Properties predicted by machine learning for materials that may not exist

[ML-r2SCAN+U] Ca2GeO4 (001) surface in I4/mmm: ionization energy = 4.66 eV